Source of all values: a machine-learned model estimating the named method's output, not calculations or measurements. Some random noise has been added.

Q: What is the ML-predicted r2SCAN+rVV10 relaxed work of separation for Cd(0001) on BaWO4(001) (scheelite type) with 8.7 Al atoms per square nanometre trapped beneath the film (remark: this method failed a lab check: a work of adhesion's change between two substrates)? A: 0.86 J m-2.
With ML-predicted r2SCAN+rVV10, the impurity-modified work of separation for Ta(110) bonded to YOF(0001) (rhombohedral oxyfluoride type) with Mg impurities at 6.4e14 cm⁻² in between (remark: this method failed a lab check: a work of adhesion's change between two substrates) is about 0.8 J m-2.
Method: ML-predicted r2SCAN; property: segregation energy; structure: the Ag interstitial at the buried interface of Pd-covered Si(111) (remark: an idealized interface); value: about -1.6 eV.
Based on ML-predicted r2SCAN, the relaxed separation work for Pb(001) bonded to TaN(110) (rock salt structure) with 1.44 ML of B in between (remark: not checked against measurements) is estimated at 1.16 J m-2.
